Estimates, from a fitted model

For each compound: ML-estimated band gap [electron volts]; ML-estimated formation enthalpy [eV/at.]; ML-estimated atomic volume Ω [Å³/atom]; ML-estimated modulus of rigidity [GPa]
AlBa2LiO4 (P2_1/m): 5.64 -3.1 15.2 40.4
CdAg2Ge2S6: 2.35 -0.44 22 17.0
K3V1.2P1.8As2O14: 2.65 -2.2 15.0 24.2
InCsI4O12 (P-1): 4.14 -0.74 17.1 15.2
Hg0.8Zn0.2O: 2.15 -0.69 15.2 17.5
Ba3Lu2P4S16: 3.36 -1.4 25 16.9
Al0.73Ga1.27O3: 5.80 -2.7 9.7 103
MgS4: 2.62 -0.70 22 17.5
Ba0.94Pb0.06Se: 2.96 -2.2 35 22.6
AgCu2AsS4 (I-42m): 1.44 -0.21 19.6 23.9
LiBi0.3Cr0.7S2: 0.93 -1.0 17.3 36.3
Sr1.9Ca0.1P3Se5O18: 4.94 -1.9 14.1 26.0
Ag4Ni2Sb2O7: 2.10 -0.9 14.0 19.4
Sn0.87Ge0.13S: 1.25 -0.48 24 19.0
Na0.08K0.92Cu2PO4: 3.27 -1.8 13.4 26.3
Pr5P2S9Cl3: 2.80 -1.8 24 23.4
Li2SrSiS4: 4.34 -1.6 20 25.0
Cu3NbS3.41Se0.59: 2.45 -0.69 20 26.7
ZnMgSO: 3.93 -1.9 15.9 35.5
InNaGeS4: 2.98 -0.8 25 11.0
Ga2PbO0.1S3.9: 2.53 -0.8 23 20.0